Machine-learning estimates, not calculations

Crystal  Symmetry  Case  Theory  Result
wurtzite GaN  P63mc  first-neighbour pair formed by Sc at a site normally held by Ga and substitutional La on the Ga site  surrogate HSE06  binding energy, neutral complex from neutral partners 0.03 eV
MgO  Fm-3m  Be on interstitial sites in charge state 0, rock-salt  ML-predicted r2SCAN  migration barrier 1.54 eV
hafnium oxide HfO2  P2_1/c  vanadium diffusing interstitially, monoclinic, net charge +5  estimated HSE06  migration barrier 2.17 eV
β-Ga2O3  C2/m  nearest-neighbour pair of a single Be atom replacing Ga and As substituting for Ga  ML-estimated HSE06  binding energy (Fermi level at the host's own trapped hole's level) -0.29 eV